{"formula": "BaSr8Ca5Ag4 intermetallic", "sg": "Pmm2, orthorhombic", "xc": "ML-DFT-r2SCAN", "plasma frequency [eV]": 2.21}
{"formula": "BaGd7GaCu15Sn7", "sg": "P3m1", "xc": "ML-DFT-r2SCAN", "plasma frequency [eV]": 2.40}
{"formula": "HfNiCuAl intermetallic", "sg": "P6_3mc, hexagonal", "xc": "ML-DFT-r2SCAN", "plasma frequency [eV]": 3.56}
{"formula": "Ti3NbV8 intermetallic", "sg": "R3m, rhombohedral", "xc": "ML-DFT-r2SCAN", "plasma frequency [eV]": 2.80}